ML estimates for possibly hypothetical materials

Q: What does ML-r²SCAN with HSE06 band edges give for Li on Cu's site in Cu3(AsO4)2 (space group P21/c) (in the growth that favours it most) (remark: further charges may be stable)?
A: The defect formation enthalpy with the Fermi energy at midgap is 1.04 eV.

Task: estimate the ML-r²SCAN+rVV10 result for the scheelite-structured BaWO4(101)/Pd(001) interface (remark: this method failed a lab check).
Answer: separation work 0.71 J/m2

Q: What does ML-r²SCAN+rVV10 give for C5H4ClNO3S (space group P21/c)?
A: The electron effective mass m* is 6.1 mₑ.

Q: What does ML-DFT-r2SCAN give for the Ta3W4H2 (130) surface (space group Cmmm)?
A: The vacuum work function is 4.37 eV.

Task: estimate the ML-DFT-r2SCAN result for an IrV/a-ZrO2 stack (remark: a learned potential made the glass; this method failed a lab check).
Answer: EWF 4.28 eV

Q: What does ML-HSE06, on the structure from r²SCAN+U give for KMg6O12 (space group I4/m)?
A: The electronic dielectric constant is 2.81.

Task: estimate the ML-r²SCAN with HSE06's shift result for amorphous HfTiScOx (Hf:Ti:Sc = 68:24:8) (remark: a learned potential made the glass; this method failed a lab check).
Answer: estimated optical gap E_opt from Tauc extrapolation 4.34 eV

Task: estimate the ML-DFT-HSE06 result for Ni5B20C3N2O30 (space group C2).
Answer: estimated E_g 2.59 eV

Q: What does ML-r²SCAN and r²SCAN+rVV10 give for BaSr2MgSc2Se7 (space group P2/m)?
A: The low-frequency dielectric constant is 17.7.

Q: What does ML-r²SCAN+rVV10 give for cubic AlP(110) deposited on cubic CoSi2(111) (remark: this method failed a lab check)?
A: The ideal work of separation (W_sep) is 1.78 J/m2.

Task: estimate the ML-DFT-r2SCAN result for amorphous Hf–Al–P (69 at.% Hf, 18 at.% Al and 13 at.% P) (remark: a learned potential made the glass).
Answer: energy of formation from the elements -0.40 eV atom⁻¹

Q: What does ML-r²SCAN+rVV10 give for Ga2P2N2Br4Cl6 (space group Cmce)?
A: The effective mass of a hole (m*_h) is 7.4 mₑ.

Task: estimate the ML-DFT-r2SCAN result for Cd2SrMoO6 (space group P21/c).
Answer: B_0 125 GPa

Q: What does ML-HSE06 on a learned potential's paths give for Se vacancy diffusion in IrSiSe (space group P21/c) (ion charge: -2, path: the easiest)?
A: The migration energy barrier is 2.27 eV.

Task: estimate the ML-r²SCAN with HSE06's shift result for amorphous Mo79Al21 oxide (remark: a learned potential made the glass; this method failed a lab check).
Answer: estimated optical gap E_opt from Tauc extrapolation 4.02 eV

Task: estimate the ML-DFT-r2SCAN result for the Ti2NbMg (110) surface (space group P4/mmm).
Answer: surface energy 1.70 J/m2

Q: What does ML-HSE06 with spin–orbit coupling give for Si0.75Ge0.25/Si0.875Sn0.125 on Si(001) (remark: this method failed a lab check)?
A: The valence band discontinuity ΔE_v (positive if higher in Si0.75Ge0.25) is -0.24 eV.

Task: estimate the ML-r²SCAN+rVV10 result for amorphous Al-Y-Si-Hf-O-N (cation ratio Al:Y:Si:Hf = 59:22:11:8, N/(N+O) = 0.5) (remark: a learned potential made the glass).
Answer: energy of formation from the elements -2.38 eV atom⁻¹

Q: What does ML-DFT-r2SCAN give for a neutral Al-site vacancy in Cr3AlB4 (space group Fm-3m) (Al-rich)?
A: The E_form is 1.84 eV.

Q: What does ML-DFT-r2SCAN give for amorphous tantalum zirconium niobium oxide (Zr/(Ta+Zr+Nb) = 0.18, Nb/(Ta+Zr+Nb) = 0.04) (remark: a learned potential made the glass)?
A: The static dielectric constant is 19.8.

Q: What does ML-DFT-r2SCAN give for the ScBaB4 (211) surface (space group Pbam)?
A: The vacuum work function is 2.53 eV.

Task: estimate the ML-r²SCAN+rVV10 with HSE06 band edges result for the TiN(100)–monolayer InSe interface (remark: this method failed a lab check).
Answer: electron injection barrier -0.11 eV

Q: What does ML-DFT-r2SCAN give for amorphous SiO2/HfO2 with an oxide layer of 75% Nd and 25% Mg (remark: a learned potential made the glass; this method failed a lab check; the HfO2 is largely crystalline)?
A: The V_t shift is -0.543 V.

Q: What does ML-DFT-r2SCAN give for La3MgCo (space group Pm-3m)?
A: The estimated E_g is 0.00 eV.